compound  symmetry  system  theory  result
Cs14 S9 Sn1  P2_1, No. 4  -  ML-r2SCAN+rVV10  predicted band gap 2.06 eV
Mn3Sb  P63/mmc  neutral Mn vacancy, Mn-rich  ML-r2SCAN  formation energy 0.32 eV